Surrogate-model predictions

When a film of tetragonal tantalum tetratelluride (100) on α-V3S(110) is calculated with surrogate r2SCAN+rVV10, the work of separation is 1.3 J/m².
When a film of AlB2-type yttrium disilicide (11-20) on cubic lanthanum monosulfide (100) is calculated with surrogate r2SCAN+rVV10, the work of separation is 1.2 J/m².